Estimated by a model fitted to DFT

Calculations on Al on Si's site next to N on C's site in 3C-SiC with ML-HSE06 yield a binding energy (positive if they attract) (Fermi level at mid-gap) of 0.95 eV.
With ML-estimated HSE06, we obtain for a single Cl interstitial as a nearest neighbour of Ga occupying one Al site in α-Al2O3 an energy released by the reaction Ga_Al(0) + Cl_i(+1) → Ga_Al–Cl_i(+1) of 0.21 eV.
With ML-HSE06, we obtain for an interstitial Li atom with the Be_i defect as its nearest neighbour in wurtzite GaN a binding energy (positive if they attract) (Be_i(+2) + Li_i(+1) → Be_i–Li_i(+3)) of -0.76 eV.
With surrogate HSE06, we obtain for a complex of In replacing a Zr atom and substitutional Si on the O sublattice in monoclinic ZrO2 (space group P21/c) a binding energy (positive if they attract) (In_Zr(-1) + Si_O(-1) → In_Zr–Si_O(-2)) of 0.42 eV.
With ML-predicted HSE06, we obtain for a single Na interstitial adjacent to N occupying one C site in cubic diamond (C) an equilibrium binding energy at the conduction band's bottom of 2.7 eV.
With ML-HSE06, we obtain for Be occupying one In site in the first coordination shell of As occupying one O site in bixbyite In2O3 a complex binding energy, As_O(+3) + Be_In(-1) → As_O–Be_In(+2) of 3.18 eV.
Calculations on Be at a Sr site paired with a K atom at an interstitial site in antiferrodistortive SrTiO3 with surrogate HSE06 yield a binding energy (positive if they attract) (between neutral defects) of 0.54 eV.
Calculations on the first-neighbour pair formed by substitutional Te on the O site and the N-on-O substitution in wurtzite ZnO (space group P63mc) with ML-estimated HSE06 yield an equilibrium binding energy at mid-gap of 0.39 eV.
With ML-HSE06, we obtain for the Ba_Zn-P_In pair in InGaZnO4 (space group P2/m) (an ordered alloy) a binding energy of the +2 complex of 0.52 eV.
With ML-HSE06, we obtain for a complex of Ba replacing a Si atom and a vacant Si site in α-quartz SiO2 (space group P3221) a binding energy (attraction positive) for Ba_Si(+2) + v_Si(0) → Ba_Si–v_Si(+2) of 4.9 eV.
With ML-estimated HSE06, we obtain for an extra Li atom between lattice sites immediately neighbouring an extra Na atom between lattice sites in monoclinic HfO2 a binding energy for E_F pinned at mid-gap of -0.07 eV.
Calculations on the nearest-neighbour configuration of the Nb_Ga substitutional defect and interstitial Cr in CuAu-I ordered InGaAs2 (space group P-4m2) (an ordered alloy) with ML-HSE06 yield a binding energy (positive if they attract) (between neutral defects) of 0.47 eV.
With surrogate HSE06, we obtain for C on As's site next to K on Ga's site in zinc-blende GaAs a charge-conserving binding energy for C_As(-1) + K_Ga(-2) → C_As–K_Ga(-3) of -0.27 eV.
With estimated hybrid DFT (HSE06), we obtain for nickel in an interstitial position neighboring vanadium in an interstitial position in silicon (Si) a pair binding energy for Ni_i× + vanadium_i•• → (Ni_i–vanadium_i)•• (isolated defects minus complex) of 0.19 eV.
With ML-HSE06, we obtain for the Ag_Si-La_Zr complex in ZrSiO4 (space group I41/amd) a binding energy with pair and constituents neutral of 0.76 eV.
With surrogate HSE06, we obtain for an empty Al lattice site next to a single Ta atom replacing Al in rhombohedral LaAlO3 an energy gain upon Ta_Al(+2) + v_Al(+1) → Ta_Al–v_Al(+3) of 0.1 eV.
Calculations on B on Ga's site next to Be on Ga's site in beta-Ga2O3 with ML-predicted HSE06 yield a binding energy of the neutral pair of 0.19 eV.
With ML-HSE06, we obtain for the Nb_La-V_La pair in hexagonal La2O3 a binding energy in the neutral charge state of 5.43 eV.
Calculations on the first-neighbour pair formed by a single La atom replacing Hf and the B_Zr substitutional defect in Hf0.5Zr0.5O2 in hafnia's polar orthorhombic form, with Hf and Zr in alternate (001) planes with surrogate HSE06 yield a binding energy (positive if they attract) (B_Zr(0) + La_Hf(0) → B_Zr–La_Hf(0)) of 1.68 eV.
Calculations on a nearest-neighbor pair of phosphorus at a nitrogen site and a K_Al substitution in wurtzite AlN (space group P63mc) with estimated HSE06 yield a binding energy of the pair in charge state +1 of 2.51 eV.
With ML-HSE06, we obtain for a single Te atom replacing N and the Cr interstitial on neighbouring sites in beta-Si3N4 (space group P63/m) a stabilization energy of the pair in Te_N(+1) + Cr_i(+2) → Te_N–Cr_i(+3) of -0.87 eV.
With surrogate HSE06, we obtain for a complex of Ca on the W site and Nb in place of one W atom in 2H-WSe2 (space group P63/mmc) a binding energy evaluated at mid-gap of -0.25 eV.
Calculations on the Al_B-Ca_B pair in hexagonal BN with estimated HSE06 yield a neutral binding energy of 0.72 eV.
Calculations on substitutional B on the Cd site directly beside F on the Te sublattice in zinc-blende CdTe with ML-HSE06 yield a binding energy of the +2 complex of -0.05 eV.